Surrogate-model predictions for materials that may not exist (not simulated directly)

amorphous Ge oxynitride with 35% N by ML-HSE (remark: a learned potential made the glass) → estimated band gap including tail states 3.3 eV